Approximate values: calculated results with some random noise added.

In approximate DFT-r2SCAN, the E(dopant in Al0.25Ga0.75As) − E(dopant in GaAs) associated with Be_Al or Be_Ga at the Al0.25Ga0.75As/GaAs(001) interface (2D concentration of 1.56×10¹⁴ atoms per cm²) is 0.02 eV.
Modelling Al_Ga or Al_In at the In0.25Ga0.75N/GaN(0001) interface (2D concentration of 2.85×10¹⁴ atoms per cm²) with approximate DFT-r2SCAN, one finds that the E(dopant in In0.25Ga0.75N) − E(dopant in GaN) is about -0.1 eV.
For the relative solute energy in bulk Si0.5Ge0.5 (solute in bulk Si taken as zero) of the Si0.5Ge0.5/Si(111) heterostructure with an interfacial Ge or Si atom replaced by B (2D concentration of 1.95×10¹⁴ atoms per cm²) (remark: the alloy is an ordered stand-in), approximate DFT-HSE06 yields -0.32 eV.
Approximate DFT-HSE06 predicts the E(dopant in In0.25Ga0.75N) − E(dopant in GaN) for substitutional S on the N site at the In0.25Ga0.75N/GaN(0001) interface (2D concentration of 2.85×10¹⁴ atoms per cm²) to be -0.57 eV.
The E(dopant in AlAs) − E(dopant in GaAs) that approximate DFT-r2SCAN assigns to Sc_Al or Sc_Ga at the AlAs/GaAs(001) interface (2D concentration of 1.56×10¹⁴ atoms per cm²) is -0.20 eV.
We report the approximate DFT-r2SCAN E(dopant in In0.5Al0.5As) − E(dopant in In0.5Ga0.5As) for Ge substituting for Al, Ga or In at the In0.5Al0.5As/In0.5Ga0.5As(001) interface (2D concentration of 1.44×10¹⁴ atoms per cm²) as about 0.2 eV.
Evaluating the partitioning energy (bulk Ge minus bulk Si) for interstitial F at the Ge/Si(110) interface (2D concentration of 1.59×10¹⁴ atoms per cm²) with approximate DFT-r2SCAN gives -0.07 eV.
The approximate DFT-r2SCAN value of the partitioning energy (bulk Ge minus bulk Si) for substitutional Se on Ge or Si sites at the Ge/Si(110) interface (2D concentration of 1.59×10¹⁴ atoms per cm²) is about -0.06 eV.
At the approximate DFT-r2SCAN level, the relative solute energy in bulk GaAs (solute in bulk Ge taken as zero) for Cu as an interstitial at the interface of GaAs on Ge(110) (1.46×10¹⁴ per cm²) (remark: another sort of site lies lower) is 0.19 eV.
Density functional theory with approximate DFT-r2SCAN puts the E(dopant in InAs) − E(dopant in GaSb) for H as an interstitial at the interface of InAs on GaSb(001) (1.33×10¹⁴ per cm²) at 0.2 eV.
Evaluating the E(dopant in In0.25Ga0.75As) − E(dopant in GaAs) for Zn_Ga or Zn_In at the In0.25Ga0.75As/GaAs(001) interface (2D concentration of 1.56×10¹⁴ atoms per cm²) with approximate DFT-HSE06 gives -0.2 eV.
Property: relative solute energy in bulk Si0.5Ge0.5 (solute in bulk Si taken as zero); system: the Si0.5Ge0.5/Si(111) heterostructure with an interfacial Ge or Si atom replaced by In (2D concentration of 1.95×10¹⁴ atoms per cm²) (remark: the alloy is an ordered stand-in); approximate DFT-r2SCAN value: about -0.3 eV.
With the approximate DFT-r2SCAN functional, the E(dopant in In0.25Ga0.75As) − E(dopant in GaAs) for Ge_Ga or Ge_In at the In0.25Ga0.75As/GaAs(001) interface (2D concentration of 1.56×10¹⁴ atoms per cm²) works out to about -0.02 eV.
